ML-r2SCAN+rVV10 predicts that SrMg3Sb3 (space group R-3) has a real part of the dielectric constant at a wavelength of 633 nm of 5.5.
ML-r2SCAN meta-GGA predicts that Ca3Ir2Ga4 (space group C2/m) has a real part of the dielectric constant at a wavelength of 633 nm of -0.9.
ML-r2SCAN meta-GGA predicts that Y4Ir9Ga5 (space group R-3m) has a real part of the dielectric constant at a wavelength of 633 nm of -3.4.
ML-r2SCAN meta-GGA predicts that Co3Ir10Rh3 (space group Pbca) has a real part of the dielectric constant at a wavelength of 633 nm of -24.7.
ML-r2SCAN meta-GGA gives Fe3Nb4 (space group R-3m) a real part of the dielectric constant at a wavelength of 633 nm of -4.5.
ML-r2SCAN meta-GGA gives LaGa3Pt2 (space group I4/mmm) a real part of the dielectric constant at a wavelength of 633 nm of -4.3.
ML-r2SCAN meta-GGA predicts that Zr3LaO (space group Cmcm) has a real part of the dielectric constant at a wavelength of 633 nm of -2.7.
ML-r2SCAN meta-GGA predicts that Hf3Ir4Ga (space group P4/mmm) has a real part of the dielectric constant at a wavelength of 633 nm of 8.2.
ML-r2SCAN meta-GGA gives LaHfZn3 (space group Cmcm) a real part of the dielectric constant at a wavelength of 633 nm of -3.4.
ML-r2SCAN meta-GGA predicts that Y3MgRuIr2Ga2 (space group Amm2) has a real part of the dielectric constant at a wavelength of 633 nm of -2.5.
ML-r2SCAN meta-GGA gives LaPtGa4Ge2 (space group R-3m) a real part of the dielectric constant at a wavelength of 633 nm of 4.9.
ML-r2SCAN meta-GGA predicts that YPd4Cu8 (space group I4/mmm) has a real part of the dielectric constant at a wavelength of 633 nm of -5.4.
ML-r2SCAN meta-GGA predicts that MgZrRhZn (space group F-43m) has a real part of the dielectric constant at a wavelength of 633 nm of 6.0.
ML-r2SCAN meta-GGA predicts that Ba2ZnSn6 (space group Amm2) has a real part of the dielectric constant at a wavelength of 633 nm of -3.6.
ML-r2SCAN meta-GGA gives Sc2Pd3Mg4Ge (space group P-4m2) a real part of the dielectric constant at a wavelength of 633 nm of -7.7.
ML-r2SCAN meta-GGA gives Mg3Zn9Sn2Ge3Pt12 (space group I-4) a real part of the dielectric constant at a wavelength of 633 nm of -7.4.
ML-r2SCAN meta-GGA predicts that SrPt4Si2 (space group P42/mnm) has a real part of the dielectric constant at a wavelength of 633 nm of -0.9.
ML-r2SCAN meta-GGA predicts that La2YSc (space group C2/m) has a real part of the dielectric constant at a wavelength of 633 nm of -11.9.
ML-r2SCAN meta-GGA gives Sr2Ca4InNi4Ag2Ge3 (space group P-4m2) a real part of the dielectric constant at a wavelength of 633 nm of -4.3.
ML-r2SCAN meta-GGA gives Y4PtAg3 (space group P4/mmm) a real part of the dielectric constant at a wavelength of 633 nm of -3.9.
ML-r2SCAN meta-GGA predicts that Cr3AlN (space group Pm-3m) has a real part of the dielectric constant at a wavelength of 633 nm of 5.9.
ML-r2SCAN meta-GGA predicts that U3Ga15Ni10Pd (space group Fm-3m) has a real part of the dielectric constant at a wavelength of 633 nm of -0.4.
ML-r2SCAN meta-GGA gives Sr2ZnIn3Zr4 (space group P-4m2) a real part of the dielectric constant at a wavelength of 633 nm of 0.9.
ML-r2SCAN meta-GGA gives Sr2RhIr (space group Amm2) a real part of the dielectric constant at a wavelength of 633 nm of 6.7.